ML estimates for known or invented materials (not first-principles results):

formula, symmetry, case, functional, surface energy [J/m^2]
ScMg3C4, Pm-3m, (100) surface, ML-r2SCAN, 0.9
GaRh2Sb(110) surface, Pmmm, -, ML-r2SCAN, 1.0
Y3La3CaS7(010) surface, Cmmm, -, ML-r2SCAN, 0.6
WNbGaO6(010) surface, Cmmm, -, ML-r2SCAN, 0.8
PdV3N(110) surface, Pm-3m, -, ML-r2SCAN, 2.6
BiHfCsSb3O12(01-1) surface, P-1, -, ML-r2SCAN, 0.8
Al3RhSc(212) surface, Pnma, -, ML-r2SCAN, 1.6
AlGd2H2(11-20) surface, P-3m1, -, ML-r2SCAN, 1.0
CrC2(10-10) surface, P63/mmc, -, ML-r2SCAN, 2.9
RbSb2Se4(100) surface, P-1, -, ML-r2SCAN, 0.2
AuW7Ti5N15(210) surface, Pcca, -, ML-r2SCAN, 2.1
Mo7Sc4Mg(111) surface, P4/mmm, -, ML-PBEsol, 1.9